Estimates, from a fitted model

# ML-estimated ΔH_f [eV per atom]; ML-estimated average atomic volume [Å³]; ML-estimated highest phonon frequency [cm⁻¹]; ML-estimated bulk modulus [GPa]
Ca₂Yb | -0.06, 43.3, 148, 18.1
Hf₅V₃ | -0.05, 19.21, 240, 104
AsI₅ | -0.06, 41.5, 240, 9.0
In₇Ti₃ | -0.22, 21.1, 230, 83
BeRu (Pm3̄m, cubic) | -0.25, 10.67, 429, 233
Fe2Mn2S7 | -0.65, 17.37, 436, 69
KTlBr₄ (I4₁/a, tetragonal) | -1.1, 36.0, 205, 12.1
NbMn₁.₈S₀.₂ | -0.27, 13.81, 391, 170
Cu₀.₈₂Si₀.₁₈ | -0.08, 11.84, 318, 143
Ca0.15Mg0.85Cr2O4 | -2.7, 10.39, 686, 191
Al₇Ni₃ | -0.46, 14.18, 396, 127
RbMo3CO7 | -1.9, 13.10, 1284, 107
Ta₃Rh₄ | -0.54, 15.32, 257, 249
(NH₄)₂ZrCl₆ | -1.0, 15.16, 2335, 12.8
IrPt2Ge | -0.28, 14.58, 225, 252
ordered Sr₀.₇₅Ca₀.₂₅Br₂ | -2.4, 33.2, 179, 25.1
La4Cu3Ag3Te2F17 | -2.8, 15.63, 489, 62
SrDy₃Br₁₁ | -2.2, 31.9, 200, 21.7
La2Zn2S5 (Pna21) | -1.8, 21.9, 368, 66
Y₆SO₁₂ | -3.6, 13.36, 921, 148
MgBi | -0.27, 29.1, 188, 35.3
Li₁₃As₄P₁₀Cl₃ (Fm3̄m, cubic) | -0.78, 18.28, 495, 34.1
PbS2 | -0.36, 23.6, 471, 56
TlGeI3 | -0.45, 39.0, 171, 16.2